compound  symmetry  method  real part of the refractive index at 589 nm with the electric field perpendicular to c
K4AtO5  I4  ML-r²SCAN shifted to the HSE06 gap  1.99
Be$_{2}$AlPN$_{4}$  I-4  ML-r²SCAN shifted to the HSE06 gap  2.04
Ag2AlBiTe4  I-4  ML-r²SCAN+rVV10 shifted to the HSE06 gap  3.79
K$_{2}$Si(OH)$_{6}$  R-3  ML-r²SCAN+rVV10 shifted to the HSE06 gap  1.55